Estimates from a network trained on simulations for known or invented materials (not simulated directly)

With ML-r2SCAN meta-GGA, we obtain for crystalline Hf3AuN4 on amorphous HfO2 with 7 O/nm² between them (remark: a learned potential made the glass) a W_sep (unrelaxed) of 4.92 J/m^2.

Calculations on CsH2SI (Pmma) with ML-r2SCAN+rVV10 yield a ΔHf of -0.81 eV/atom.

With ML-HSE06 with spin–orbit coupling, we obtain for GaSb/In0.8125Ga0.1875P0.6875Sb0.3125 on AlSb(001) (remark: this method failed a lab check) a valence band offset (GaSb relative to In0.8125Ga0.1875P0.6875Sb0.3125) of 0.36 eV.

Calculations on KGd2H2S2 (R-3m) with ML-r2SCAN meta-GGA yield a ΔHf of -1.52 eV/atom.

With ML-HSE06 with spin–orbit coupling, we obtain for the In0.75Al0.1875Ga0.0625P–In0.625Al0.375As0.1875P0.8125 heterointerface, pseudomorphic on InP(110) (remark: this method failed a lab check) a valence band offset (In0.75Al0.1875Ga0.0625P relative to In0.625Al0.375As0.1875P0.8125) of -0.03 eV.

Calculations on CaIBr (#59) with ML-HSE06 hybrid DFT yield a predicted electronic band gap of 4.94 eV.

With ML-r2SCAN with HSE06 band edges, we obtain for a Co atom occupying a Zn lattice site in SrZnAsF (#129) (under the most favorable growth conditions for the defect) (remark: further charges may be stable) a formation energy with the Fermi level at midgap of 0.28 eV.

Calculations on Lu3H2O3F (#11) with ML-r2SCAN meta-GGA yield a mean κ_lat at room temperature with no phonon–isotope scattering (r2SCAN phonon BTE) of 7.1 W m-1 K-1.